A fitted model's guesses:

[an ML model of a learned potential] amorphous As18Si6Te61Ge15: mass density ρ_m = 5.08 g cm⁻³